# A fitted model's guesses

Crystal, Symmetry, Method, ε∞
CaScCCl, P6_3mc, ML-DFT-r2SCAN, 7.03